amorphous Al2O3–MgO–CaO–B2O3 (32.9 mol% Al2O3, 34.2 mol% MgO, 28.8 mol% CaO, 4.1 mol% B2O3)
functional: ML-r²SCAN+rVV10
remark: a learned potential made the glass
modulus of elasticity: 105 GPa

amorphous Ta2O5–Nb2O5–Y2O3 (57 mol% Ta2O5, 30 mol% Nb2O5, 13 mol% Y2O3)
functional: ML-r²SCAN+rVV10
remark: a learned potential made the glass
modulus of elasticity: 84 GPa